Surrogate-model predictions

Er(0001) covered by ZrB<sub>12</sub>(100)
functional: surrogate r²SCAN+rVV10
W<sub>sep</sub>: 4.29 J/m^2

BaAg<sub>2</sub>(011) covered by RuB<sub>2</sub>(100)
functional: surrogate r²SCAN+rVV10
W<sub>sep</sub>: 1.92 J/m^2

PbF<sub>2</sub>(111) covered by PbBr<sub>2</sub>(001)
functional: surrogate r²SCAN+rVV10
W<sub>sep</sub>: 0.36 J/m^2

Fm-3m Cu(111) on Immm V3B4(001)
functional: surrogate r²SCAN+rVV10
W<sub>sep</sub>: 3.76 J/m^2

PrOI(001) covered by Hf<sub>2</sub>Si(001)
functional: surrogate r²SCAN+rVV10
remark: this method failed a lab check: work of separation
W<sub>sep</sub>: 0.69 J/m^2

BaAg<sub>2</sub>(011) covered by TiSi<sub>2</sub>(111) [Fddd]
functional: surrogate r²SCAN+rVV10
W<sub>sep</sub>: 1.5 J/m^2

Ti<sub>2</sub>C(111) covered by Ti<sub>3</sub>AlC<sub>2</sub>(0001)
functional: surrogate r²SCAN+rVV10
W<sub>sep</sub>: 5.3 J/m^2

YZn(111) covered by Mo<sub>2</sub>N(100)
functional: surrogate r²SCAN+rVV10
W<sub>sep</sub>: 2.82 J/m^2

Ba<sub>2</sub>BiSbO<sub>6</sub>(0001) covered by Ag(110)
functional: surrogate r²SCAN+rVV10
remark: this method failed a lab check: work of separation
W<sub>sep</sub>: 0.73 J/m^2

P4/mmm SrNb4O6(001) on Pm-3m YB6(111)
functional: surrogate r²SCAN+rVV10
W<sub>sep</sub>: 1.02 J/m^2

NaF(100) covered by MgO<sub>2</sub>H<sub>2</sub>(0001)
functional: surrogate r²SCAN+rVV10
W<sub>sep</sub>: 0.4 J/m^2

K<sub>3</sub>As(0001) covered by NdB<sub>6</sub>(111)
functional: surrogate r²SCAN+rVV10
remark: this method failed a lab check: work of separation
W<sub>sep</sub>: 0.82 J/m^2

Bi<sub>12</sub>GeO<sub>20</sub>(100) covered by monoclinic BiVO<sub>4</sub>(010)
functional: surrogate r²SCAN+rVV10
W<sub>sep</sub>: 0.79 J/m^2

ZnSe<sub>2</sub>(100) covered by NiSb<sub>2</sub>(101)
functional: surrogate r²SCAN+rVV10
remark: this method failed a lab check: work of separation
W<sub>sep</sub>: 0.71 J/m^2

Cmcm ScSi(010) on Fm-3m Fe3Al(110)
functional: surrogate r²SCAN+rVV10
W<sub>sep</sub>: 2.9 J/m^2

KAuO<sub>2</sub>(011) covered by InI(001)
functional: surrogate r²SCAN+rVV10
W<sub>sep</sub>: 0.42 J/m^2

LaCuOSe(100) covered by TaN(11-20) [P-62m]
functional: surrogate r²SCAN+rVV10
remark: this method failed a lab check: work of separation
W<sub>sep</sub>: 0.94 J/m^2

Fd-3m ZrMo2(110) on Pnma MoO3(100)
functional: surrogate r²SCAN+rVV10
remark: this method failed a lab check: work of separation
W<sub>sep</sub>: 3.82 J/m^2

TaB(111) covered by hexagonal NbN(10-11)
functional: surrogate r²SCAN+rVV10
W<sub>sep</sub>: 4.4 J/m^2

Ag(001) on a TaN-terminated tungsten carbide-structured TaN(10−11) substrate
functional: surrogate r²SCAN+rVV10
remark: this method has passed no lab check, and failed one on pairs that react
W<sub>sep</sub>: 2.03 J/m^2

MgTi<sub>2</sub>O<sub>5</sub>(001) covered by CuAl<sub>2</sub>(101)
functional: surrogate r²SCAN+rVV10
remark: this method failed a lab check: work of separation
W<sub>sep</sub>: 1.43 J/m^2

Ga<sub>2</sub>Se<sub>3</sub>(010) covered by NbGe<sub>2</sub>(10-10)
functional: surrogate r²SCAN+rVV10
remark: this method failed a lab check: work of separation
W<sub>sep</sub>: 1.44 J/m^2

I4/mcm TiSb2(101) on I4/mmm La2O2Te(103)
functional: surrogate r²SCAN+rVV10
remark: this method failed a lab check: work of separation
W<sub>sep</sub>: 0.84 J/m^2

MgSe<sub>2</sub>(100) covered by ScRh<sub>3</sub>(110)
functional: surrogate r²SCAN+rVV10
remark: this method failed a lab check: work of separation
W<sub>sep</sub>: 2.52 J/m^2

P-3m1 Mg3Sb2(10-11) on Pnma BeAl2O4(100)
functional: surrogate r²SCAN+rVV10
W<sub>sep</sub>: 2.02 J/m^2

SrSb<sub>2</sub>O<sub>6</sub>(11-20) covered by Nb<sub>2</sub>GaC(0001)
functional: surrogate r²SCAN+rVV10
remark: this method failed a lab check: work of separation
W<sub>sep</sub>: 4.5 J/m^2

Fm-3m TaN(100) on C2/m TaAs2(10-1)
functional: surrogate r²SCAN+rVV10
W<sub>sep</sub>: 1.76 J/m^2

Nb(110) on a Ti-terminated Ti<sub>3</sub>SiC<sub>2</sub>(0001) substrate
functional: surrogate r²SCAN+rVV10
remark: this method has passed no lab check, and failed one on pairs that react
W<sub>sep</sub>: 4.44 J/m^2

PrH<sub>2</sub>(111) covered by YbHg(111)
functional: surrogate r²SCAN+rVV10
W<sub>sep</sub>: 1.34 J/m^2

R-3m MgB9N(0001) on R-3m B6O(0001)
functional: surrogate r²SCAN+rVV10
W<sub>sep</sub>: 4.71 J/m^2

Mg<sub>2</sub>Si(110) covered by SrMnO<sub>3</sub>(110)
functional: surrogate r²SCAN+rVV10
W<sub>sep</sub>: 2.03 J/m^2

P4/mbm Mo3B2(201) on Fd-3m Fe3O4(110)
functional: surrogate r²SCAN+rVV10
W<sub>sep</sub>: 3.36 J/m^2